Estimated by a model fitted to DFT

ML-estimated r²SCAN+rVV10 run on NiSb (10-10) (P6_3/mmc) on a Ba3SiO5 (112) (I4/mcm) substrate (remark: this method failed a lab check: work of separation) finished: work of separation = 0.59 J m-2